Within ML-DFT (r2SCAN), Rb₂Cr₂InSnS₇ (space group Fmm2) is found to have an energy difference from the first conduction band to the next with the same spin of 0.2 eV.
Within ML-r²SCAN+U, Ca₃Fe₂Te₂O₁₂ (space group R3m) is found to have an energy difference from the first conduction band to the next with the same spin of 0.1 eV.